Machine-learning estimates, not calculations

| crystal | method | remark | result |
|---|---|---|---|
| Sc(0001) in contact with C40-type NbSi2(11−21) | surrogate r²SCAN+rVV10 | this method has passed no lab check, and failed one on pairs that react | separation work 3.79 J m⁻² |
| Nb2AlC(0001) [P63/mmc] grown on RbHoSe2(0001) [R-3m] | surrogate r²SCAN+rVV10 | this method failed a lab check: work of separation | ideal work of separation (W_sep) 0.39 J m⁻² |
| KAgO(101) [I4/mmm] grown on GeO2(10-10) [P3121] | surrogate r²SCAN+rVV10 | - | ideal work of separation (W_sep) 1.12 J m⁻² |
| Zr2Si(101) [I4/mcm] grown on Ba4Sb2O(001) [I4/mmm] | surrogate r²SCAN+rVV10 | this method failed a lab check: work of separation | ideal work of separation (W_sep) 1.22 J m⁻² |
| Sc2O2S(0001) [P63/mmc] grown on 6H SiC(0001)B | surrogate r²SCAN+rVV10 | - | ideal work of separation (W_sep) 1.46 J m⁻² |
| Os(0001) [P63/mmc] grown on ThSiO4(100) [I41/amd] | surrogate r²SCAN+rVV10 | this method failed a lab check: work of separation | ideal work of separation (W_sep) 1.41 J m⁻² |
| Nb5Te4(110) [I4/m] grown on AlNbO4(20-1) [C2/m] | surrogate r²SCAN+rVV10 | this method failed a lab check: work of separation | ideal work of separation (W_sep) 1.02 J m⁻² |
| RbNdO2(10-14) [R-3m] grown on ZnGa2S4(100) [I-4] | surrogate r²SCAN+rVV10 | - | ideal work of separation (W_sep) 0.64 J m⁻² |
| Ag(110) [Fm-3m] grown on ScPt3(110) [Pm-3m] | surrogate r²SCAN+rVV10 | - | ideal work of separation (W_sep) 3.72 J m⁻² |
| Pm-3m ScAl3(111) on R-3c CaCO3(0001) | surrogate r²SCAN+rVV10 | this method failed a lab check: work of separation | ideal work of separation (W_sep) 0.75 J m⁻² |
| Ba4Sb2O(001) [I4/mmm] grown on MgCl2(0001) [P-3m1] | surrogate r²SCAN+rVV10 | - | ideal work of separation (W_sep) 0.18 J m⁻² |
| InGaP2(100) [P-4m2] [zincblende (110)] grown on BeF2(01-11) [P3121] | surrogate r²SCAN+rVV10 | - | ideal work of separation (W_sep) 0.49 J m⁻² |
| Pm-3m Fe4N(100) on Fm-3m YH2(111) | surrogate r²SCAN+rVV10 | - | ideal work of separation (W_sep) 2.28 J m⁻² |